Surrogate-model predictions

At the ML-HSE06 level, Fe_Al + V_Al complex in the -1 charge state in θ-Al2O3 shows a migration energy of 2.96 eV.